Compound; Symmetry; Functional; Remark; Result
Tl₃SiSe₃; C2/m, No. 12; ML-r2SCAN+rVV10; -; me* 0.4 m₀
amorphous Co60Nb20Y20; -; ML-DFT-r2SCAN; "a learned potential made the glass; the modulus is about 15% above a fully relaxed glass's"; modulus of elasticity in tension 92 GPa
amorphous Si-Sr-Al-O-N (cation ratio Si:Sr:Al = 78:12:10, N/(N+O) = 0.66); -; ML-r2SCAN with HSE06's shift; "a learned potential made the glass; this method failed a lab check"; predicted Tauc-plot optical bandgap 4.8 eV
NiSi₄B₂₈As₃₀; Cm, No. 8; ML-DFT-r2SCAN; -; predicted bandgap 0.4 eV